Calculated results with some random noise added

approximate HSE06 run on hexagonal La2O3, O_i interstitial beside a Ge_La substitution (remark: the host may rearrange around Ge_La–O_i(-3)) finished: binding energy (positive if they attract) (Ge_La(-1) + O_i(-2) → Ge_La–O_i(-3)) = 0.64 eV
approximate HSE06 run on diamond cubic Si (space group Fd-3m), As-on-Si substitution next to one C atom in place of a host Si atom finished: binding energy for As_Si(+1) + C_Si(0) + e⁻ → As_Si–C_Si(0) = -0.11 eV
approximate HSE06 run on bulk 2H-MoS2, nearest-neighbour configuration of substitutional Cl on the S site and a single P atom replacing S finished: neutral-state association energy = 1.52 eV
approximate HSE06 run on zinc-blende GaAs, Ga on As's site next to S on As's site finished: stabilization energy of the pair in Ga_As(-1) + S_As(+1) → Ga_As–S_As(0) = 0.22 eV
approximate HSE06 run on HfO2 (space group Pca21), Sc on the Hf site next to Y replacing a Hf atom (remark: the host may rearrange around Sc_Hf–Y_Hf(+1); a lower state of Sc_Hf–Y_Hf(+1) may be missing; the host may rearrange around Sc_Hf(+1)) finished: stabilization energy of the pair in Sc_Hf(+1) + Y_Hf(0) → Sc_Hf–Y_Hf(+1) = 1.09 eV
approximate HSE06 run on 4H-SiC (space group P63mc), Be_Si-F_i complex (remark: the host may rearrange around Be_Si–F_i(+1); Be_Si–F_i can rearrange into a lower defect) finished: binding energy at E_F = the valence band's top = 2.65 eV
approximate HSE06 run on Si2N2O (space group Cmc21), aluminum at a silicon site next to a fluorine atom occupying an oxygen site finished: binding energy of the complex formed via Al_Si(-1) + F_O(-1) → Al_Si–F_O(-2) = -0.58 eV
approximate HSE06 run on wurtzite ZnO, F substituting for O next to one H atom in an interstitial position (remark: F_O–H_i(+2) is lower with its parts further apart) finished: energy released by the reaction F_O(+1) + H_i(+1) → F_O–H_i(+2) = -0.76 eV
approximate HSE06 run on h-BN (space group P63/mmc), C_N-C_N pair finished: reaction energy gain for C_N(0) + C_N(0) → C_N–C_N(0) = -0.4 eV
approximate HSE06 run on wurtzite AlN, substitutional Zn on the Al site next to substitutional Li on the Al site finished: binding energy (positive if they attract) (Li_Al(+1) + Zn_Al(0) → Li_Al–Zn_Al(+1)) = -0.02 eV
approximate HSE06 run on β-Si3N4, C_N-Mg_Si complex (remark: C_N–Mg_Si can rearrange into a lower defect) finished: defect-pair binding energy for C_N(+1) + Mg_Si(0) + h⁺ → C_N–Mg_Si(+2) = 2.02 eV
approximate HSE06 run on anatase TiO2, Mg replacing a Ti atom next to Nb replacing a Ti atom finished: binding energy when E_F lies at mid-gap = -0.02 eV